Estimates, from a fitted model

The ML-estimated Vickers hardness H_V of LaMgFe2H7, for what it's worth, is 4.54 GPa.